Estimates for ideal, clean interfaces

FeSe2(001)/TiO2(101) [P42/mnm]
functional: ML-estimated r²SCAN+rVV10
work per unit area to separate the interface into two free surfaces: 0.62 J/m²

V(110)/Pt2Ge(10-11)
functional: ML-estimated r²SCAN+rVV10
work per unit area to separate the interface into two free surfaces: 4.85 J/m²

NiAl(110)/Pt3Si(10-1)
functional: ML-estimated r²SCAN+rVV10
work per unit area to separate the interface into two free surfaces: 3.29 J/m²

CoPt(001)/PbTi3O7(001)
functional: ML-estimated r²SCAN+rVV10
remark: this method failed a lab check: work of separation
work per unit area to separate the interface into two free surfaces: 1.82 J/m²